Neural-network predictions for known or invented materials (not calculations)

ML-r2SCAN meta-GGA run on CdIn on amorphous ZrO2 (remark: a learned potential made the glass; this method failed a lab check) finished: effective work function = 3.91 eV